Surrogate-model predictions

Calculations on F at an interstitial site in the first coordination shell of a single Mo atom replacing Hf in baddeleyite-type HfO2 with ML-estimated HSE06 yield a binding energy for all-neutral constituents of 2.33 eV.

With estimated HSE06, we obtain for the Mg_Si-Pt_C pair in 4H-SiC an energy released by the reaction Mg_Si(-1) + Pt_C(+2) → Mg_Si–Pt_C(+1) of 3.09 eV.